Q: What does ML-r2SCAN with hybrid band edges give for amorphous Dy0.9Pr0.1O1.5 on GaN (remark: a learned potential made the glass; this method failed a lab check; 4f levels left out)?
A: The conduction band offset (barrier for electrons) is 1.27 eV.

Q: What does ML-r²SCAN give for the (12-31) surface of Re3Fe2 (P6/m)?
A: The work function is 4.73 eV.

Task: estimate the ML-r2SCAN+rVV10 result for CsNaKH3 (No. 11).
Answer: effective mass of holes 2.61 m_0

Task: estimate the ML-HSE06 result for a carbon-for-antimony substitution in LiMgGeSb2P5 (No. 2) (remark: further charges may be stable).
Answer: (−/0) level relative to the valence band maximum 0.17 eV